Ga2AsP in P-4m2, interstitial As by ML-r2SCAN+rVV10 with HSE06 band edges (remark: further charges may be stable) => (0/+1) thermodynamic transition level above the valence band edge 0.83 eV
monoclinic Cu2GeS3 (copper germanium sulfide) in #9, In_{Ge} by ML-r2SCAN with HSE06 band edges (remark: further charges may be stable) => acceptor ionization energy (-1/0) 0.02 eV
Nb2O3S in P3m1 by ML-r2SCAN+rVV10 => ω_p 1.51 eV
tetragonal HfAg4S4 in #121 by ML-DFT (r2SCAN) => high-frequency dielectric constant 6.05
tetragonal GeSi8C9 in #119 by ML-r2SCAN+rVV10 => bulk modulus K 229 GPa
Au3Pd12Cu in P4/mmm by ML-DFT (r2SCAN) => ω_p 5.53 eV
Ag3Sn/α-Ga2O3(0001) contact by ML-DFT (r2SCAN) => γ_int 1.14 J m⁻²
AlGaAs2 covered by a-P0.9Ta0.1O2.5 by ML-r2SCAN with hybrid band edges (remark: a learned potential made the glass; this method failed a lab check) => ΔE_c (P0.9Ta0.1O2.5 relative to AlGaAs2) 2.47 eV